Estimated by a model fitted to DFT

- zinc-blende ZnTe, F(Te) diffusing via V(Te) [+1]: ML-estimated r2SCAN energy barrier for diffusion (excluding formation) 1.92 eV